Estimates, from a fitted model

Columns: ML-estimated Debye temperature [kelvin]; ML-estimated bulk modulus [gigapascals]; ML-estimated mean atomic volume [Å³]
DyV₆H₆ | 510, 140, 9.41
FeNbAs | 420, 190, 14.31
CaPd₁.₈₄Au₀.₁₆Si₂ | 310, 120, 17.25
Pr₃Ni₄Si₄ | 320, 110, 17.79
ScCe₇Ir₃ | 150, 48, 27.1
TeCl₂ (tellurium dichloride) (Pnnm) | 150, 14, 30.0
CeSnGa₄Si₂ | 270, 73, 20.9
Al₂₀SbS₄ | 400, 71, 19.11
Au₂Ir | 220, 230, 15.81
Ca₂₁Mg₄Sb₁₈ (C2/m) | 250, 40, 29.9
BaSi9Co2 | 510, 110, 16.01
Cu₃BiO₄ | 290, 80, 12.52
TmRhTe | 260, 120, 21.8
Be10.4Ni2.6Eu | 620, 120, 10.25
NbGaSi₃ | 570, 150, 15.13
BaHfSe3 | 210, 62, 27.6
Eu2Ti2Sb2SF2 | 230, 60, 20.9
Co0.3Fe2.7Ge | 380, 150, 12.08
TeAs2Pd2 | 210, 90, 19.39
ErPd₂Si | 270, 130, 16.95
CsZnF₃ (cesium zinc trifluoride) | 270, 43, 17.15
Eu₃Mg₆LaSb₇ | 230, 39, 29.9
Ba0.92Ni4Sn1.73Sb10.27 | 250, 77, 23.6
ScAlFe₂ | 470, 120, 14.30
LaOs₄P₀.₂₄As₁₁.₇₆ | 360, 150, 18.22
Hf₃SiC₂ | 460, 200, 14.26
Ti₃Al₀.₆Ga₀.₄ | 470, 110, 16.70
Ca₅Nd₂Si | 220, 25, 37.0
Ru₀.₇₅N₀.₂₅ | 400, 290, 11.84
Y₂BaZnS₅ | 310, 66, 22.9
SrFe2Ge2 | 310, 72, 18.60
Ce2Al17 (P63/mmc) | 410, 80, 18.79